Estimated by a model fitted to DFT

ML-predicted HSE06 gives Zr atom at an interstitial site carrying total charge +2 in CdTe [F-43m] (zinc-blende) a migration energy of 1.31 eV. ML-predicted r2SCAN gives the N_Si-V_Si pair [-1] in SiC (3C) a rate-limiting migration barrier of 4.92 eV. surrogate r2SCAN predicts that the 0 state of interstitial N atoms in SiO2 (α-quartz) has an energy barrier for diffusion (excluding formation) of 1.28 eV. surrogate r2SCAN gives Pd on interstitial sites carrying total charge +1 in ZrO2 [P21/c] (monoclinic) a migration barrier of 2.64 eV. estimated r2SCAN gives Pt interstitial carrying total charge +1 in SnO2 [P42/mnm] (rutile) a kinetic barrier to long-range diffusion of 0.64 eV. surrogate r2SCAN gives interstitially diffusing F, q = +1 in TiO2 [I41/amd] (anatase) a migration barrier of 1.65 eV. ML-r2SCAN predicts that Cu(i) with charge +2 in Hf0.5Zr0.5O2 in hafnia's polar orthorhombic form, with Hf and Zr in alternate (001) planes has a migration enthalpy of 1.78 eV. ML-estimated r2SCAN gives the Zr_C-V_C pair, q = -2 in C [Fd-3m] (diamond-cubic) a kinetic barrier to long-range diffusion of 8.64 eV. ML-estimated r2SCAN predicts that interstitial cobalt diffusion in InGaAs2 [P-4m2] (ordered zinc-blende, charge 0) has a rate-limiting migration barrier of 0.32 eV. surrogate r2SCAN predicts that Mn(i) with charge +3 in Al2O3 (θ-phase) has a hopping barrier for long-range diffusion of 1 eV. ML-estimated r2SCAN predicts that Br interstitial in charge state -1 in ZrSiO4 (zircon-type) has a migration energy of 0.15 eV. ML-estimated r2SCAN predicts that Pd migration by the interstitial mechanism in HfO2 [Pca21] (polar orthorhombic, charge +2) has a kinetic barrier to long-range diffusion of 2.15 eV.